Estimates, from a fitted model

For each compound: ML-estimated band gap E_g [electronvolts]; ML-estimated Debye temperature [K]; ML-estimated ion-clamped dielectric constant; ML-estimated volume per atom [Å^3]; ML-estimated enthalpy of formation [eV/atom]
CoCu₁.₉₆Zn₀.₀₄O₃: 1.37 361 7.3 10.11 -0.95
Ba0.8Pb0.2I2: 3.54 119 4.33 44.0 -1.73
AuP₂: 1.04 284 15.9 18.55 -0.13
ReSeTe: 0.80 244 15.7 22.5 -0.33
Gd₂Ag₆RuS₈: 1.28 206 8.2 20.6 -0.81
Na₂SnTeS₁.₈O₄.₂: 2.89 268 4.08 17.87 -1.42
Tl₂Zn(SnSe₃)₂: 1.53 155 7.6 28.9 -0.49
S₃Sr₂: 2.59 283 4.80 25.5 -1.90
Ag₄Cd₂In₂Se₁₁Sn₂: 1.25 169 7.8 26.6 -0.44
NaZn₄P₃: 1.44 311 10.0 18.86 -0.39
Sr₃TiTl₆NiO₁₅: 2.10 301 5.1 13.95 -1.72
ReH₂BrO₂: 2.87 184 3.71 14.91 -1.02
BaCu₂Ge₀.₄₆Sn₀.₅₄Se₄: 1.62 224 7.2 25.6 -0.84
Zn₀.₁₇Mn₀.₈₃Ga₂Se₄ (I4̄, No. 82): 2.55 237 6.5 24.7 -0.79
RbHgAsSe3: 1.83 134 6.4 29.9 -0.54
Cmcm CoVO4: 1.65 512 5.3 11.26 -1.88
Ca₆TiO₈: 4.47 615 3.62 13.53 -3.33
La(InSe₂)₃: 1.06 207 8.8 26.4 -1.05
In₀.₇₅Co₀.₂₅P (F4̄3m, No. 216): 0.86 301 12.1 22.1 -0.32
Ca₄ZnCdAs₄: 1.43 300 9.0 24.5 -1.03
Cs₃SiBi₃: 0.65 104 8.3 43.6 -0.46
BaBeSe₂: 3.24 254 5.3 25.0 -1.61
ZnSe₀.₆₇S₀.₃₃: 2.86 291 5.7 21.7 -0.93
La3Ga3Pd2S2O17: 2.81 351 3.41 13.63 -2.34